Neural-network predictions for real and hypothetical materials (not first-principles results).

- Si0.90625Sn0.09375/Si0.25Ge0.75 heterostructure, pseudomorphic on Si0.75Ge0.25(001): ML-HSE06 + spin-orbit coupling (remark: this method failed a lab check) hole barrier from the first layer into the second -0.4 eV
- K2Rb4V3O6F9 (C2/c, no. 15): ML-r2SCAN bulk modulus 28 GPa